Compound, Functional, Remark, Mean number of nearest neighbours
"a-Ni-Si-B (37 at.% Si and 8 at.% B, balance Ni)", ML-r²SCAN, a learned potential made the glass, 10.9
"a-Si₀.₁₇₆C₀.₈₂₄:H (26 at.% H, density 1.927 g/cm³)", ML-r2SCAN+rVV10, a learned potential made the glass; the potential biases the coordination, 3.3
amorphous Ge28Ti12Sb60, ML-r2SCAN+rVV10, a learned potential made the glass, 4.6
amorphous C72B28 at 3.013 g/cm³, ML-r2SCAN+rVV10, a learned potential made the glass; the potential biases the coordination, 4.1
"Co-B-Zr-Y metallic glass (28 at.% B, 26 at.% Zr and 18 at.% Y, balance Co)", ML-r²SCAN, a learned potential made the glass, 11.2
"a-C-Si-Sr-O (29 at.% Si, 16 at.% Sr and 10 at.% O, balance C, density 1.943 g/cm³)", ML-r2SCAN+rVV10, a learned potential made the glass; the potential biases the coordination, 4.4
"a-Mo-Al-C-N (23 at.% Al, 21 at.% C and 8 at.% N, balance Mo, density 1.934 g/cm³)", ML-r2SCAN+rVV10, a learned potential made the glass; the potential biases the coordination, 7.2
"Fe-Co-Bi metallic glass (38 at.% Co and 20 at.% Bi, balance Fe)", ML-r²SCAN, a learned potential made the glass, 11.3